Calculated results with some random noise added

crystal  symmetry  system  functional  remark  result
rhombohedral LaAlO3  R-3c  N replacing an O atom next to a vacancy on the La site  approximate HSE06  -  binding energy (positive if they attract) (N_O(-1) + v_La(-3) → N_O–v_La(-4)) -0.44 eV
zinc-blende InP  -  Be_In-V_P pair  approximate HSE06  -  reaction energy gain for Be_In(-1) + v_P(+1) → Be_In–v_P(0) 0.04 eV
rutile SnO2  -  F_O-Zn_Sn pair  approximate HSE06  -  binding energy (positive if they attract) (F_O(+1) + Zn_Sn(0) → F_O–Zn_Sn(+1)) 0.26 eV
2H-AlN  -  N_i interstitial beside boron on the aluminum site  approximate HSE06  -  binding energy of the pair in charge state -1 2.05 eV
corundum (Al2O3)  -  O interstitial beside an O atom at an interstitial site  approximate HSE06  -  binding energy (positive if they attract) (O_i(+1) + O_i(+1) → O_i–O_i(+2)) 0.39 eV
monoclinic HfO2  P21/c  Si replacing a Hf atom next to Zr substituting for Hf  approximate HSE06  -  neutral binding energy -0.11 eV
monoclinic ZrO2  P21/c  Nb on the Zr sublattice with the O monovacancy as its nearest neighbour  approximate HSE06  -  fixed-charge binding energy (q = +3) 0.21 eV
zincite (ZnO)  -  magnesium in place of one zinc atom paired with substitutional nitrogen on the oxygen sublattice  approximate HSE06  the host may rearrange around Mg_Zn–N_O(+3); the host may rearrange around N_O(+3)  energy gain upon Mg_Zn(0) + N_O(+3) → Mg_Zn–N_O(+3) -0.37 eV